Properties predicted by machine learning for materials that may not exist (not calculations)

[ML-DFT-r2SCAN] amorphous SiO₂/HfO₂ with a mixed-oxide dipole layer (50% Ac, 50% Sm) (remark: a learned potential made the glass; this method failed a lab check; the HfO2 is largely crystalline): threshold-voltage change (ΔVTH) = -0.558 V
[ML-DFT-HSE06] rhombohedral KBi(SO₄)₂ (space group R32): predicted band gap Eg = 5.77 eV
[ML-DFT-HSE06] GaAl2Sb3 (space group Cc), interstitial Sb (remark: further charges may be stable): transition level ε(0/+1) measured from the VBM = 0.42 eV
[ML-r2SCAN+rVV10] Al₃₀Sb₆Te₃₀Se₃₄ glass (remark: a learned potential made the glass): formation energy E_f = -0.51 eV per atom
[ML-HSE06+SOC] In₀.₂₅Ga₀.₇₅P₀.₁₈₇₅Sb₀.₈₁₂₅/In₀.₉₃₇₅Al₀.₀₆₂₅As₀.₇₅Sb₀.₂₅ heterojunction, strained to GaSb (001) (remark: this method failed a lab check): Ec(In₀.₉₃₇₅Al₀.₀₆₂₅As₀.₇₅Sb₀.₂₅) - Ec(In₀.₂₅Ga₀.₇₅P₀.₁₈₇₅Sb₀.₈₁₂₅) = -0.53 eV
[ML-DFT-r2SCAN] glassy Co₃₆Nb₁₅Fe₁₃B₃₆ (remark: a learned potential made the glass): material density = 7.75 g/cc
[ML-r2SCAN+rVV10] monoclinic K₂Hf₃Li₉As₃Sb₄ (100) surface (space group P2₁/m): work function Φ = 2.05 eV
[ML-HSE06+D3] orthorhombic InGaSe₃ (space group Cmc2₁), neutral vacant Se site, selenium chemical potential at its upper limit: formation energy E_f = 2.34 eV